Machine-learning estimates, not calculations

1. C (Fd-3m), Mg on C's site next to interstitial Ni: estimated HSE06 pairing energy for EF at the VBM (> 0 is attractive) 2.5 eV
2. monoclinic ZrO2 (P21/c), Ti on Zr's site next to interstitial Zr: ML-HSE06 pairing energy for (Ti_{Zr}–Zr_{i})^+ formed from Ti_{Zr}^- + Zr_{i}^2+ (> 0 is attractive) 1.33 eV
3. alpha-SnO (P4/nmm), Mg on Sn's site next to Ti on Sn's site: ML-HSE06 pairing energy for (Mg_{Sn}–Ti_{Sn})^0 formed from Mg_{Sn}^0 + Ti_{Sn}^0 (> 0 is attractive) 0.05 eV
4. 2H-moly disulfide, fluorine incorporated on the sulfur sublattice paired with indium incorporated on the molybdenum sublattice (F_{S}–In_{Mo}): ML-estimated HSE06 pairing energy for neutral pair from neutral constituents (> 0 is attractive) 1.76 eV
5. indium gallium zinc oxide (InGaZnO4) (P2/m), silicon incorporated on the zinc sublattice paired with interstitial potassium (Si_{Zn}–K_{i}), modeled as an ordered alloy: ML-predicted HSE06 pairing energy for EF at the CBM (> 0 is attractive) -0.66 eV
6. monoclinic HfO2 (P21/c), Al on Hf's site next to interstitial N: ML-predicted HSE06 pairing energy for (Al_{Hf}–N_{i})^+ formed from Al_{Hf}^- + N_{i}^2+ (> 0 is attractive) 1.98 eV
7. wurtzite aluminium nitride, carbon incorporated on the nitrogen sublattice paired with silicon incorporated on the nitrogen sublattice (C_{N}–Si_{N}): ML-estimated HSE06 pairing energy for (C_{N}–Si_{N})^0 formed from C_{N}^- + Si_{N}^+ (> 0 is attractive) 1.61 eV
8. zinc-blende gallium monoarsenide, tantalum incorporated on the gallium sublattice paired with interstitial nitrogen (Ta_{Ga}–N_{i}): ML-predicted HSE06 pairing energy for neutral pair from neutral constituents (> 0 is attractive) 1.22 eV
9. alpha-quartz silicon(IV) oxide, carbon incorporated on the silicon sublattice paired with potassium incorporated on the silicon sublattice (C_{Si}–K_{Si}): ML-predicted HSE06 pairing energy for neutral pair from neutral constituents (> 0 is attractive) 2.16 eV
10. ordered Hf0.5Zr0.5O2 (Pc), beryllium incorporated on the zirconium sublattice paired with fluorine incorporated on the oxygen sublattice (Be_{Zr}–F_{O}), modeled as an ordered alloy: estimated HSE06 pairing energy for (Be_{Zr}–F_{O})^2+ formed from Be_{Zr}^+ + F_{O}^+ (> 0 is attractive) 0.53 eV
11. 4H-carborundum, aluminum incorporated on the silicon sublattice paired with oxygen incorporated on the silicon sublattice (Al_{Si}–O_{Si}): ML-predicted HSE06 pairing energy for neutral pair from neutral constituents (> 0 is attractive) 1.92 eV
12. diamond cubic elemental silicon (Fd-3m), selenium on a lattice site paired with interstitial fluorine (Se_{Si}–F_{i}): surrogate HSE06 pairing energy for EF at the VBM (> 0 is attractive) 0.05 eV
13. bixbyite diindium trioxide, gallium incorporated on the indium sublattice paired with yttrium incorporated on the indium sublattice (Ga_{In}–Y_{In}): estimated HSE06 pairing energy for EF at midgap (> 0 is attractive) 0.04 eV
14. anatase titanium(IV) oxide, silicon incorporated on the titanium sublattice paired with interstitial iron (Si_{Ti}–Fe_{i}): ML-estimated HSE06 pairing energy for Fermi level at the host's own trapped hole's level (> 0 is attractive) 0.3 eV
15. wurtzite gallium mononitride (P6_3mc), hafnium incorporated on the gallium sublattice paired with titanium incorporated on the gallium sublattice (Hf_{Ga}–Ti_{Ga}): surrogate HSE06 pairing energy for EF at midgap (> 0 is attractive) -0.35 eV
16. A-type lanthanum sesquioxide, rhenium incorporated on the lanthanum sublattice paired with interstitial cobalt (Re_{La}–Co_{i}): ML-predicted HSE06 pairing energy for (Re_{La}–Co_{i})^+ formed from Re_{La}^0 + Co_{i}^+ (> 0 is attractive) 0.94 eV